Cu4O9Ta2 in P-1 by ML-r²SCAN+U -> predicted VBM–CBM gap 1.78 eV
BeIn2Se4 in I-42m by ML-r²SCAN+rVV10 -> predicted VBM–CBM gap 1.56 eV
GdTiMo2 in P63/mmc by ML-DFT-r2SCAN -> predicted VBM–CBM gap 0.00 eV
CeAs2 in P21/c by ML-DFT-r2SCAN -> predicted VBM–CBM gap 0.00 eV
Au8PSb7 in F-43m by ML-DFT-r2SCAN -> predicted VBM–CBM gap 0.00 eV
Cr3O7 in C2/c by ML-DFT-r2SCAN -> predicted VBM–CBM gap 1.10 eV
Ga4GeSb2Se in I-4 by ML-r²SCAN+rVV10 -> predicted VBM–CBM gap 0.47 eV
CoGa2IrSe6 in C2/c by ML-DFT-r2SCAN -> predicted VBM–CBM gap 0.45 eV
Mg8Al2Sb11Pd11Ru2 in P-43m by ML-r²SCAN+rVV10 -> predicted VBM–CBM gap 0.00 eV
Br8K3PbTl3 in P-1 by ML-r²SCAN+rVV10 -> predicted VBM–CBM gap 3.45 eV
CsLa7Al2Zn2P2S20 in P-1 by ML-DFT-r2SCAN -> predicted VBM–CBM gap 2.35 eV
C2FHf2OZr in R3m by ML-DFT-r2SCAN -> predicted VBM–CBM gap 0.00 eV
AtGa3Nb9O33Sr2Tl in P-1 by ML-r²SCANh -> predicted VBM–CBM gap 2.85 eV
Ni2AlTe in P4/nmm by ML-r²SCAN+rVV10 -> predicted VBM–CBM gap 0.00 eV
NbO4Ru in C2/m by ML-DFT-r2SCAN -> predicted VBM–CBM gap 0.00 eV
B4NbTa3 in Pmm2 by ML-DFT-PBEsol -> predicted VBM–CBM gap 0.00 eV